Surrogate-model predictions

Formula & System & Theory & Complex binding energy for (N$_\text{O}$–Na$_\text{Ga}$)[3+] from N$_\text{O}$[3+] + Na$_\text{Ga}$[0] (positive if bound) [eV] \\
\hline
monoclinic Ga$_{2}$O$_{3}$ & N$_\text{O}$–Na$_\text{Ga}$ complex & surrogate HSE06 & 3.72 \\